crystal	space group	system	theory	mean lattice thermal conductivity with one isotope of each element at 300 K by the Boltzmann equation in r2SCAN [W/(m K)]
BeSiAs₂	P4̄m2	temperature: 300	ML-r²SCAN	163
LuInTe₄O₁₁	Aea2	temperature: 300	ML-r²SCAN	1.53